Output of a DFT surrogate for known or invented materials (not first-principles results):

Compound  Space group  Method  Estimated energy band gap [eV]
tetragonal TlMgSc  I4mm, no. 107  ML-r²SCAN  0.00